compound, symmetry, method, maximum Drude plasma frequency [eV]
Sr7PtS5 (strontium platinum sulfide), Cmcm, ML-r2SCAN, 1.61
BiHf4N3 (bismuth hafnium nitride), P6_3/mmc, ML-r2SCAN, 5.09
As2BaGe2Pt4Sr, P2_1/m, ML-r2SCAN, 4.42
ScRh3Ge2, P63/mmc, ML-r2SCAN, 5.71
intermetallic Sc3Pd3Zn, Cmcm, ML-r2SCAN, 4.08
CsRb2Cu2Cl6 (cesium rubidium copper chloride), C2/m, ML-r2SCAN+U+rVV10, 1.22
Ca3BiPdPt, Cmm2, ML-r2SCAN, 3.76
In3Se4 (indium selenide), R-3m, ML-r2SCAN, 3.92
Y2Fe9B4C, P-4m2, ML-r2SCAN, 2.76
intermetallic Ru2Al5, C2/c, ML-r2SCAN, 2.89
Mn3Rh4As (manganese rhodium arsenide), I4/mmm, ML-r2SCAN, 3.83
Ba2Ir2Ga, C2/c, ML-r2SCAN, 3.01